Surrogate-model predictions

[ML-predicted HSE06] wurtzite ZnO (P63mc), C on O's site next to interstitial Cu (remark: shallow levels aren't counted): transition level above valence band (+4/+2) = 0.06 eV
[estimated HSE06] HfO2 (Pca2_1), scandium–niobium defect pair (Sc_Hf–Nb_Hf) (remark: shallow levels aren't counted): transition level below conduction band (+1/0) = 5.52 eV
[ML-HSE06] hexagonal BN, tungsten–barium defect pair (W_B–Ba_B): binding energy (positive if they attract) (Fermi level at the valence band's top) = -0.37 eV
[ML-HSE06] MgO, manganese–lanthanum defect pair (Mn_Mg–La_Mg): binding energy (positive if they attract) (La_Mg(+1) + Mn_Mg(0) → La_Mg–Mn_Mg(+1)) = 0.12 eV
[ML-predicted HSE06] monoclinic ZrO2 (P2_1/c), phosphorus–magnesium defect pair (P_O–Mg_Zr) (remark: shallow levels aren't counted): transition level above valence band (+7/+5) = 0.64 eV
[ML-predicted HSE06] 4H-SiC, rhenium–beryllium defect pair (Re_Si–Be_Si): binding energy (positive if they attract) (Be_Si(-1) + Re_Si(+1) → Be_Si–Re_Si(0)) = 1.71 eV
[ML-predicted HSE06] Si, nitrogen–fluorine defect pair (N_i–F_i): binding energy (positive if they attract) (F_i(+1) + N_i(-1) → F_i–N_i(0)) = 2.15 eV
[ML-HSE06] β-Ga2O3 (C2/m), silicon–calcium defect pair (Si_O–Ca_Ga) (remark: shallow levels aren't counted): transition level below conduction band (0/-1) = 0.92 eV
[estimated HSE06] C (Fd-3m), potassium–hydrogen defect pair (K_i–H_i): binding energy (positive if they attract) (H_i(0) + K_i(+1) → H_i–K_i(+1)) = 0.44 eV
[estimated HSE06] 2H-MoS2 (P63/mmc), Si on Mo's site next to interstitial Cr: binding energy (positive if they attract) (Si_Mo(-1) + Cr_i(+1) → Si_Mo–Cr_i(0)) = 2.23 eV
[ML-predicted HSE06] α-SnO (P4/nmm), Mo on Sn's site next to Y on Sn's site: binding energy (positive if they attract) (Mo_Sn(+2) + Y_Sn(+1) → Mo_Sn–Y_Sn(+3)) = -0.37 eV
[ML-predicted HSE06] cuprite (Cu2O), antimony–indium defect pair (Sb_Cu–In_Cu): binding energy (positive if they attract) (In_Cu(0) + Sb_Cu(0) → In_Cu–Sb_Cu(0)) = 0.16 eV
[estimated HSE06] corundum (Al2O3), beryllium–tin defect pair (Be_i–Sn_Al): binding energy (positive if they attract) (between neutral defects) = 1.58 eV
[ML-r²SCAN] rock-salt ZrN (Fm-3m), V_N-mediated Si_N diffusion: migration barrier = 4.47 eV
[ML-HSE06] HfZrO4 (Pc), strontium–antimony defect pair (Sr_Hf–Sb_Hf), ordered arrangement of the alloy atoms: binding energy (positive if they attract) (Fermi level at the host's own trapped hole's level) = -0.09 eV
[ML-predicted HSE06] quartz (SiO2) (P3_221), strontium–gallium defect pair (Sr_Si–Ga_O): binding energy (positive if they attract) (Ga_O(+1) + Sr_Si(-1) → Ga_O–Sr_Si(0)) = 5.28 eV
[estimated r²SCAN] CdTe, interstitial lanthanum (La_i) diffusion, charge state +3: migration barrier = 1.1 eV
[ML-predicted HSE06] cubic Y2O3 (Ia-3), yttrium–lithium defect pair (Y_O–Li_Y): binding energy (positive if they attract) (Li_Y(-1) + Y_O(+5) → Li_Y–Y_O(+4)) = 3.92 eV
[surrogate r²SCAN] rhombohedral LiTaO3 (R3c), interstitial boron (B_i) diffusion, charge state +1: migration barrier = 1.18 eV
[estimated HSE06] 2H-WS2 (P63/mmc), Be on W's site next to a vacancy of S: binding energy (positive if they attract) (Be_W(-3) + v_S(0) → Be_W–v_S(-3)) = 0.56 eV
[ML-estimated HSE06] hexagonal GeO2, sulfur–aluminum defect pair (S_O–Al_Ge) (remark: shallow levels aren't counted): transition level above valence band (+1/0) = 2.22 eV
[surrogate HSE06] tetragonal SrTiO3 (I4/mcm), lutetium–lanthanum defect pair (Lu_Ti–La_Sr): binding energy (positive if they attract) (La_Sr(+1) + Lu_Ti(-1) → La_Sr–Lu_Ti(0)) = -0.14 eV
[ML-predicted HSE06] GaN, gallium–cadmium defect pair (Ga_N–Cd_Ga): binding energy (positive if they attract) (Cd_Ga(-1) + Ga_N(+4) → Cd_Ga–Ga_N(+3)) = 3.57 eV
[ML-HSE06] anatase TiO2, germanium–chlorine defect pair (Ge_Ti–Cl_O): binding energy (positive if they attract) (Cl_O(+1) + Ge_Ti(0) → Cl_O–Ge_Ti(+1)) = 0.2 eV
[surrogate HSE06] bixbyite In2O3, sulfur–hafnium defect pair (S_O–Hf_In) (remark: shallow levels aren't counted): transition level below conduction band (+3/+1) = 1.35 eV
[ML-HSE06] zircon-type HfSiO4, nickel–yttrium defect pair (Ni_i–Y_Si): binding energy (positive if they attract) (Y_Si(-1) + Ni_i(+1) → Y_Si–Ni_i(0)) = 0.83 eV
[ML-estimated HSE06] ceria (CeO2) (Fm-3m), titanium–carbon defect pair (Ti_Ce–C_O): binding energy (positive if they attract) (Fermi level at mid-gap) = 1.55 eV
[estimated HSE06] rutile SnO2, hydrogen–carbon defect pair (H_i–C_O) (remark: shallow levels aren't counted): transition level above valence band (+5/+3) = 0.97 eV
[ML-predicted HSE06] cubic BAs, tin–arsenic defect pair (Sn_B–As_B): binding energy (positive if they attract) (As_B(+1) + Sn_B(+1) → As_B–Sn_B(+2)) = -0.5 eV
[surrogate HSE06] 2H-WSe2 (P63/mmc), Be on W's site next to S on Se's site (remark: shallow levels aren't counted): transition level above valence band (-3/-4) = 1.44 eV
[surrogate HSE06] AlN, potassium–calcium defect pair (K_i–Ca_Al) (remark: shallow levels aren't counted): transition level above valence band (+2/+1) = 0.09 eV
[ML-r²SCAN] ZnTe (F-43m), Mn migration by the interstitial mechanism, zinc-blende, charge 0: migration barrier = 0.46 eV